| Crystal | Space group | Case | Method | Remark | Formation energy with the Fermi level at midgap [eV] |
|---|---|---|---|---|---|
| ZnGa₄Se₅ | P1̄, #2 | Vac_{Ga} defect, in the growth that favours it most | ML-r²SCAN with HSE06 band edges | further charges may be stable | 1.43 |